Nb3TiBi in Cmcm by ML-r2SCAN → reflectance (633 nm) 57 %